# Learned estimates of DFT results (not first-principles results)

According to ML-r2SCAN, a Tm contact on BeTe(001) has an energy per unit interface area of -1.34 J/m². According to ML-r2SCAN, TaCr2 on BeTe(110) has an energy per unit interface area of 1.41 J/m². According to ML-r2SCAN, an AuZn contact on ZnTe(110) has an energy per unit interface area of 0.73 J/m². According to ML-r2SCAN, an IrO2 contact on O-terminated diamond(100) has an energy per unit interface area of -1.66 J/m². According to ML-r2SCAN, FeCo2Ga on AlSb(001) has an energy per unit interface area of 1.83 J/m². According to ML-r2SCAN, a ScNi contact on ZnSe(001) has an energy per unit interface area of -0.70 J/m². According to ML-r2SCAN, a Lu contact on ZnTe(001) has an energy per unit interface area of -1.53 J/m². According to ML-r2SCAN, a ZrNi2Ga contact on c-BN(001) has an energy per unit interface area of 3.67 J/m². At the ML-r2SCAN level, Ni5Ga3 on 4H-SiC(000-1) shows an energy per unit interface area of 1.41 J/m². According to ML-r2SCAN, Rh2Ge on β-Ga2O3(001) has an energy per unit interface area of 1.72 J/m². According to ML-r2SCAN, a V3Sn contact on ZnO(0001) has an energy per unit interface area of -1.23 J/m². According to ML-r2SCAN, Ni2B on Cd2SeTe(001) has an energy per unit interface area of 1.45 J/m². According to ML-r2SCAN, a HfRh3 contact on O-terminated diamond(100) has an energy per unit interface area of -2.69 J/m². According to ML-r2SCAN, a RhGa contact on GaP(100) has an energy per unit interface area of 1.06 J/m². According to ML-r2SCAN, a ZrN contact on InAs(110) has an energy per unit interface area of 1.43 J/m². According to ML-r2SCAN, a Ta3B4 contact on 6H-SiC(0001) has an energy per unit interface area of 2.17 J/m². At the ML-r2SCAN level, a LaSe contact on Ge(111) shows an energy per unit interface area of 0.47 J/m². According to ML-r2SCAN, YIn on GaAs(001) has an energy per unit interface area of -1.06 J/m². At the ML-r2SCAN level, a Ni2In contact on InAs(100) shows an energy per unit interface area of 0.40 J/m². At the ML-r2SCAN level, a HfB2 contact on AlN(0001) shows an energy per unit interface area of 2.32 J/m². At the ML-r2SCAN level, RhSn2 on diamond(001) shows an energy per unit interface area of 4.47 J/m². According to ML-r2SCAN, a VRh3 contact on AlN(0001) has an energy per unit interface area of 2.24 J/m². According to ML-r2SCAN, a ScGa2 contact on CdZnTe2(110) has an energy per unit interface area of 0.41 J/m². At the ML-r2SCAN level, a TiSi2 contact on AlN(0001) shows an energy per unit interface area of 2.12 J/m².